orthorhombic Zn(NH2)F (I212121), (001) face, from the bulk band edges
functional: ML-HSE06
ionization potential (IP): 7.58 eV

orthorhombic Mg2InNbN4 (Pmn21), (010) face, from the bulk band edges
functional: ML-r2SCAN
ionization potential (IP): 5.34 eV